Zn0.5625Cd0.4375S0.6875Se0.3125/Al0.5625Ga0.4375As on Hg0.5625Zn0.4375S0.5Se0.5(110) | ML-HSE06 with spin–orbit coupling (remark: this method failed a lab check) | hole barrier from the first layer into the second: -1.04 eV
Y2Ni5Ga4 [Fmmm], Y diffusing interstitially, path: the easiest | ML-r²SCAN on a learned potential's paths | migration barrier: 1.03 eV
SrGe4 [R-3m], neutral Ge vacancy, Ge-rich | ML-GGA-PBEsol | defect formation energy: 1.07 eV
Pb (111)/Sr-terminated SrHfO3 (010) (orthorhombic perovskite structure) interface | ML-r²SCAN+rVV10 with HSE06 band edges | electron barrier: 2.75 eV